Estimates for ideal, clean interfaces

Crystal & Method & Remark & Result \\
\hline
CdP₂(100)/InSbS₃(001) interface & surrogate r²SCAN+rVV10 & - & separation work 0.38 J/m2 \\
P63/mmc MoTe2(0001) on Fm-3m RbCl(110) & surrogate r²SCAN+rVV10 & - & separation work 0.22 J/m2 \\
YTaO₄(010)/CuPd(110) interface & surrogate r²SCAN+rVV10 & this method failed a lab check: a work of adhesion's change between two substrates & ideal work of separation (W_sep) 0.96 J/m2 \\
Pd₂Ge(101̄0)/Ru(0001) interface & surrogate r²SCAN+rVV10 & - & separation work 3.6 J/m2 \\
Ti₂AlN(0001)/Cu(100) interface & surrogate r²SCAN+rVV10 & - & separation work 4.52 J/m2 \\
I4/m Nb4N5(001) on Im-3m Ta(100) & surrogate r²SCAN+rVV10 & - & separation work 3.61 J/m2 \\
Cu3Au(111) on HfO2(001) (tetragonal zirconia structure) & surrogate r²SCAN+rVV10 & this method failed a lab check: a work of adhesion's change between two substrates & ideal work of separation (W_sep) 0.82 J/m2 \\
Fm-3m Co2FeAl(110) on Fd-3m LaPt2(100) & surrogate r²SCAN+rVV10 & - & separation work 3.18 J/m2 \\
Bi₂In₄S₉(100)/SrTiN₂(001) interface & surrogate r²SCAN+rVV10 & - & separation work 0.57 J/m2 \\
Al-terminated V₂AlC(0001)/Ir(111) interface & surrogate r²SCAN+rVV10 & this method has passed no lab check, and failed one on pairs that react & ideal work of separation (W_sep) 5.01 J/m2 \\
Ru₅Si₃(010)/Ba₂ZrO₄(001) interface & surrogate r²SCAN+rVV10 & this method failed a lab check: work of separation & separation work 1.7 J/m2 \\
P-62m Pd2Si(10-10) on Pm-3m ScPt(110) & surrogate r²SCAN+rVV10 & - & separation work 2.98 J/m2 \\
CuAu₃(110)/ZrTe(101̄0) interface & surrogate r²SCAN+rVV10 & - & separation work 1.16 J/m2 \\
LaH₂(111)/ZrB₁₂(111) interface & surrogate r²SCAN+rVV10 & - & separation work 3.51 J/m2 \\
Zr₃AlN(010)/BaZnO₂(101̄0) interface & surrogate r²SCAN+rVV10 & this method failed a lab check: work of separation & separation work 3.09 J/m2 \\
I41md NbP(103) on I4/mmm NbPd3(001) & surrogate r²SCAN+rVV10 & - & separation work 3.93 J/m2 \\
NbSb₂(201̄)/SrGa₄O₇(100) interface & surrogate r²SCAN+rVV10 & this method failed a lab check: work of separation & separation work 1.12 J/m2 \\
SrTiO₃(110)/BiFeO₃(112̄0) interface & surrogate r²SCAN+rVV10 & - & separation work 2.97 J/m2 \\
MoN(101̄0)/Cr(110) interface & surrogate r²SCAN+rVV10 & this method has passed no lab check, and failed one on pairs that react & ideal work of separation (W_sep) 3.85 J/m2 \\
TiGa₃(112)/LaS(100) interface & surrogate r²SCAN+rVV10 & - & separation work 1.39 J/m2 \\
R-3m Pt2Te3(0001) on Pm-3m ScAl3(100) & surrogate r²SCAN+rVV10 & - & separation work 1.09 J/m2 \\
Ti₃Al(101̄0)/InPO₄(001) interface & surrogate r²SCAN+rVV10 & this method failed a lab check: work of separation & separation work 3.47 J/m2 \\
Hf₅Si₃(101̄1)/Y₂C(0001) interface & surrogate r²SCAN+rVV10 & - & separation work 2.35 J/m2 \\
Fm-3m La(100) on Pnma Sr3SiO(010) & surrogate r²SCAN+rVV10 & this method failed a lab check: work of separation & separation work 1.2 J/m2 \\